Surrogate-model predictions

| Compound | Functional | Remark | Work of separation [J/m²] |
|---|---|---|---|
| PdTe2(0001) [P-3m1]/MgPSe3(0001) [R-3] | surrogate r2SCAN+rVV10 | this method failed a lab check: work of separation | 0.24 |